Machine-learning estimates for known or invented materials (not calculations).

ScAl₇Se₁₂ (R-3c, No. 167), T/K = 300
functional: ML-r²SCAN
lattice thermal conductivity κl in the absence of isotopic disorder: 2.62 W/(m·K)

Na₂ZnGeO₄ (P2/m, No. 10), temperature: 300
functional: ML-r²SCAN
isotopically pure average lattice thermal conductivity at 300 K (r2SCAN, BTE): 7.2 W/(m·K)